Compound & Symmetry & Functional & ΔH$_f$ [eV atom⁻¹] \\
\hline
cubic CoNi$_3$Ge$_8$ & Pm$\bar{3}$m & ML-r²SCAN & -0.10 \\